Neural-network predictions for known or invented materials (not calculations)

Crystal; Space group; Method; Maximum plasma energy ħω_p [eV]
trigonal Sr8Ca3Ge2Sb7; P3; ML-r2SCAN+rVV10; 1.23